Approximate values from a learned model.

formula	symmetry	method	VBM depth below vacuum [eV]
SrYHO₂(110) surface	P4/mmm	ML-r2SCAN	4.76